- LiBi₂(CN₂)₂F₃ (C2/c, monoclinic), at a temperature of 300 K: ML-r2SCAN meta-GGA lattice thermal conductivity without isotope scattering 1.39 W/m-K
- AgCaTlF₆ (P-31c, trigonal), at a temperature of 300 K: ML-r2SCAN meta-GGA lattice thermal conductivity without isotope scattering 0.96 W/m-K
- Ge₃HfO₈ (Immm, orthorhombic), temperature: 300: ML-r2SCAN meta-GGA average LTC at 300 K excluding isotope scattering, from r2SCAN Boltzmann transport calculations 17.8 W/m-K
- Rb₁₀Ag₅As₃P₂S₂₀ (P2₁, monoclinic), at a temperature of 300 K: ML-r2SCAN meta-GGA lattice thermal conductivity without isotope scattering 0.280 W/m-K
- Ba3AgVO6 (R-3c), at 300 K: ML-r2SCAN meta-GGA lattice thermal conductivity without isotope scattering 1.63 W/m-K
- In₃SbP₂ (Cc, monoclinic): ML-r²SCAN+rVV10 average LTC at 300 K excluding isotope scattering, from r2SCAN Boltzmann transport calculations 14.8 W/m-K
- PrB₂Se₆ (Cmce, orthorhombic), at a temperature of 300 K: ML-r2SCAN meta-GGA lattice thermal conductivity without isotope scattering 0.67 W/m-K
- Ba₄As₂Te (I-42d, tetragonal), at a temperature of 300 K: ML-r2SCAN meta-GGA lattice thermal conductivity without isotope scattering 1.04 W/m-K
- Zn₂SiS₄ (C2, monoclinic): ML-r2SCAN meta-GGA average LTC at 300 K excluding isotope scattering, from r2SCAN Boltzmann transport calculations 10.3 W/m-K
- KCuHfSe₂S (Cmcm, orthorhombic), at a temperature of 300 K: ML-r2SCAN meta-GGA lattice thermal conductivity without isotope scattering 2.09 W/m-K
- CaMg₅Se₆ (C2/m, monoclinic), at a temperature of 300 K: ML-r2SCAN meta-GGA lattice thermal conductivity without isotope scattering 4.2 W/m-K
- VSi₂O₅ (Pnma, orthorhombic), at a temperature of 300 K: ML-r²SCAN+U lattice thermal conductivity without isotope scattering 7.2 W/m-K